ML estimates for real and hypothetical materials.

ML-r²SCAN+rVV10 shifted to the HSE06 gap run on triclinic C16H38Br2Nb4O2 (space group P-1, no. 2) finished: onset of direct absorption at 1 per μm = 3.38 eV